Machine-learning estimates, not calculations

## bcc W(110)/Pb(110) junction
ML-predicted r²SCAN+rVV10 results
separation work: 2.1 J/m²

## Nb$_5$N$_6$(10$\bar{1}$0)/TaN(10$\bar{1}$0) (P$\bar{6}$2m) junction
ML-predicted r²SCAN+rVV10 results
separation work: 3.8 J/m²

## Pm-3m PrCd(110) on R-3m Bi2Te2Se(0001)
ML-predicted r²SCAN+rVV10 results
remark: this method failed a lab check: work of separation
separation work: 1.1 J/m²

## Cu$_3$Au(111)/LaInO$_3$(100)
ML-predicted r²SCAN+rVV10 results
remark: this method failed a lab check: a work of adhesion's change between two substrates
ideal work of separation (W$_{sep}$): 1.3 J/m²

## Pm-3m ZrRu(100) on I-42m Cu2CdGeSe4(103)
ML-predicted r²SCAN+rVV10 results
remark: this method failed a lab check: work of separation
separation work: 3.2 J/m²

## R-3m PdCoO2(0001) on Pnnm In4Se3(010)
ML-predicted r²SCAN+rVV10 results
remark: this method failed a lab check: work of separation
separation work: 1.5 J/m²

## P-3m1 Co2AlSi2(11-20) on Fm-3m Au(110)
ML-predicted r²SCAN+rVV10 results
separation work: 2.6 J/m²

## Zr$_5$Te$_6$(10$\bar{1}$0)/Pd$_3$P$_2$S$_8$(0001) junction
ML-predicted r²SCAN+rVV10 results
remark: this method failed a lab check: work of separation
separation work: 0.9 J/m²

## Im-3m Fe(111) on R-3m KErS2(0001)
ML-predicted r²SCAN+rVV10 results
remark: this method failed a lab check: work of separation
separation work: 0.2 J/m²

## PtS$_2$(0001)/SrAl$_4$O$_7$(100) junction
ML-predicted r²SCAN+rVV10 results
separation work: 0.3 J/m²

## NbB$_2$(10$\bar{1}$1)/BaMg$_2$P$_2$(0001) junction
ML-predicted r²SCAN+rVV10 results
remark: this method failed a lab check: work of separation
separation work: 1.3 J/m²

## C2/m NbTe2(20-1) on Fd-3m NdPt2(111)
ML-predicted r²SCAN+rVV10 results
separation work: 1.7 J/m²

## BaF$_2$(110)/cubic LaAlO$_3$(110) junction
ML-predicted r²SCAN+rVV10 results
separation work: 0.9 J/m²

## BeS(110)/MgCN$_2$(01$\bar{1}$2) junction
ML-predicted r²SCAN+rVV10 results
separation work: 0.4 J/m²

## R32 Ni3S2(10-11) on P21/c MoO2(010)
ML-predicted r²SCAN+rVV10 results
separation work: 0.7 J/m²

## Al(100)/MgSe$_2$(100) junction
ML-predicted r²SCAN+rVV10 results
remark: this method failed a lab check: work of separation
separation work: 1.5 J/m²